Provenance: each value below was estimated by a machine-learned model emulating the named method, and none was calculated or measured. Some random noise has been added.

The value we adopt for the ML-hybrid DFT (HSE06) interstitial trapping energy of the defect in diamond cubic Si (Fd-3m) made by adding the Ni interstitial to a complex of one vacancy and one Ge on adjoining lattice sites (remark: all defects neutral) is 3.6 eV.
Density functional theory with ML-hybrid DFT (HSE06) puts the trapping energy (energy released when the neutral cluster binds one more neutral interstitial) for the Mn_i defect attached to a vacancy whose nearest neighbours include one In in diamond-cubic Ge at 2.8 eV.
With the ML-hybrid DFT (HSE06) functional, the binding energy (positive if they attract) (between neutral defects) for the Mg-Na pair (Mg_{Ge}–Na_{Ge}) in α-Ge works out to 2.09 eV.
With the ML-hybrid DFT (HSE06) functional, the interstitial binding energy (relative to the existing neutral cluster and a distant neutral interstitial, positive if bound) for Co at an interstitial site bound to a complex of one vacancy and three Al on adjoining lattice sites in silicon-I works out to 2.4 eV.
For reference, the ML-hybrid DFT (HSE06) binding energy for neutral pair from neutral constituents (isolated defects minus complex) for a pair made of Sr at a substitutional site and Al at a substitutional site in diamond-cubic germanium is 0.8 eV.
According to ML-hybrid DFT (HSE06), the binding energy (positive if they attract) (between neutral defects) for a substitutional Ni atom neighboring a substitutional S atom (Ni_Si–S_Si) in diamond cubic Si equals 2.4 eV.
In the case of a nickel interstitial defect adjacent to substitutional tin on the silicon site in zinc-blende Si0.5Ge0.5 (ordered alloy phase), the binding energy of the complex (neutral defects, energy cost of separating the pair) from ML-hybrid DFT (HSE06) is -0.1 eV.
If you need the neutral-interstitial binding energy for the complex formed when interstitial O joins the P3V complex in diamond-cubic Ge (Fd-3m, #227), ML-hybrid DFT (HSE06) gives 1.35 eV.
Checked the ML-hybrid DFT (HSE06) complex binding energy for neutral pair from neutral constituents (positive means attraction) for Se on Si's site next to interstitial Ag in zinc-blende SiGe (F-43m, an ordered alloy) and got about 0.51 eV.
ML-hybrid DFT (HSE06) | the H interstitial trapped by a cluster of four Sn substituted next to a vacancy in diamond-cubic germanium | trapping energy (energy released when the neutral cluster binds one more neutral interstitial) | 1.66 eV
For the trapping energy (energy released when the neutral cluster binds one more neutral interstitial) for diamond-cubic Ge containing the S_i defect attached to a vacancy with one Mg on neighbouring lattice sites, the ML-hybrid DFT (HSE06) value is 3.40 eV.
